A fitted model's guesses for materials that may not exist (not simulated directly).

We ran ML-r2SCAN on a dilute Zr solute in Co in Im-3m and found that its heat of solution ΔH_sol from the pure element is 0.23 eV.

We ran ML-r2SCAN+rVV10 on fcc Ni(100) on a monoclinic SrBi2O4(100) substrate (remark: this method failed a lab check) and found that its W_sep is 1.02 J/m².

We ran ML-r2SCAN on HfPd2 in Fm-3m and found that its shear modulus is 30.9 GPa.

When tetragonal BaNd2CuO5 in I4/mcm, #140 is calculated with ML-HSE06 (remark: 4f levels left out), the predicted band-gap energy is 3.07 eV.

We ran ML-r2SCAN with hybrid band edges on an amorphous N0.7Mg0.3O1.35/SiGe3 stack (remark: a learned potential made the glass; this method failed a lab check) and found that its electron barrier from SiGe3 into N0.7Mg0.3O1.35 is 2.45 eV.

When amorphous Si0.747N0.253:H (25 at.% H, mass density 2.402 g cm⁻³) is calculated with ML-r2SCAN+rVV10 (remark: a learned potential made the glass), the E is 117 GPa.

We ran ML-r2SCAN on hexagonal Gd3NiAlS7 in P63, #173 and found that its effective mass of holes is 2.55 m0.

We ran ML-r2SCAN+rVV10 on tetragonal Sr2IrSbN in P4/mmm, #123 and found that its predicted band-gap energy is 0.00 eV.

When the point defect Va(La)⁰ in monoclinic CaLa7Bi7TeO32 in P2, #3 (La-rich conditions) is calculated with ML-r2SCAN, the energy of formation is 13.34 eV.

We ran ML-r2SCAN on orthorhombic Ti4Ru3Al in Pmmm, #47 and found that its ωp is 3.03 eV.

We ran ML-r2SCAN+rVV10 on a triclinic MgSn2F6(001) slab in P-1, #2 (from the bulk band edges) and found that its ionization potential (IP) is 6.01 eV.

We ran ML-r2SCAN+rVV10 on Pd(001) in contact with Ta2C(0001) (remark: this method failed a lab check) and found that its W_sep is 5.71 J/m².

When orthorhombic CsS(011) on a ZrO2(100) [P42/mnm] substrate is calculated with ML-r2SCAN+rVV10 (remark: this method failed a lab check), the W_sep is 0.29 J/m².

We ran ML-r2SCAN on the (011) surface of Pt5Pd4Ga in Pmmm and found that its workfunction is 5.17 eV.

We ran ML-r2SCAN on cubic ZnCdSeS in F-43m, #216 and found that its high-frequency dielectric constant is 6.07.

We ran ML-r2SCAN on Ca2V2O7 in P1 and found that its effective mass of holes is 7.7 m0.

When the (11-22) surface of Y3Mg3As5 in P63/mmc is calculated with ML-r2SCAN, the ionization potential (IP) is 4.20 eV.

When amorphous Ge29Hf31S15Se25 is calculated with ML-r2SCAN with HSE06's shift (remark: a learned potential made the glass; this method failed a lab check), the predicted Tauc gap is 1.86 eV.

When Sr2CoO2Br2 in bilayer form is calculated with ML-r2SCAN+rVV10 (remark: this method failed a lab check), the work of separation W_sep is 0.334 J/m².

When a crystalline Ti3TaC4/amorphous ZrO2 gate stack, with 7 interfacial O atoms per nm² is calculated with ML-r2SCAN (remark: a learned potential made the glass; this method failed a lab check), the WF_eff is 3.70 eV.

When cubic OsO in Pm-3m, #221 is calculated with ML-r2SCAN-L, the predicted band-gap energy is 0.00 eV.

We ran ML-HSE06 + SOC on the In0.25Ga0.75As/In0.625Ga0.375As0.1875P0.8125 heterojunction on a (001) InAs substrate (remark: this method failed a lab check) and found that its electron barrier from In0.25Ga0.75As into In0.625Ga0.375As0.1875P0.8125 is 0.32 eV.

We ran ML-r2SCAN on HfCu2Te5S in Pca21 and found that its predicted band-gap energy is 0.06 eV.

We ran ML-PBEsol+U on hexagonal Mn2PdRhSe2O12 in P63, #173 and found that its static dielectric constant is 13.2.

We ran ML-r2SCAN+rVV10 on amorphous zirconium niobium tantalum oxide (Nb/(Zr+Nb+Ta) = 0.24, Ta/(Zr+Nb+Ta) = 0.23) (remark: a learned potential made the glass) and found that its mass density (ρ) is 5.86 g cm⁻³.

When orthorhombic strontium metavanadate in Pbam, #55 is calculated with ML-r2SCAN+rVV10, the predicted band-gap energy is 2.40 eV.

When orthorhombic Sc2O2Se in Fddd, #70 is calculated with ML-r2SCAN, the formation energy is -3.18 eV atom⁻¹.

When tetragonal CuHg2GaS4 in I-42m, #121 is calculated with ML-HSE06, the high-frequency dielectric constant is 7.50.

We ran ML-r2SCAN+D3 on amorphous Al–Sb–Te–S (14 at.% Al, 23 at.% Sb, 29 at.% Te and 34 at.% S) (remark: a learned potential made the glass) and found that its predicted band gap excluding tail states is 1.40 eV.

When the In0.3125Ga0.6875Sb/AlAs0.625Sb0.375 heterojunction on a (001) InP substrate is calculated with ML-HSE06 + SOC (remark: this method failed a lab check), the hole barrier from In0.3125Ga0.6875Sb into AlAs0.625Sb0.375 is 1.10 eV.

We ran ML-HSE06 on orthorhombic Sr2Lu2O5 in Cmce, #64 and found that its predicted band-gap energy is 4.88 eV.

When triclinic AlCs3H in P1, #1 is calculated with ML-PBEsol, the predicted band-gap energy is 0.00 eV.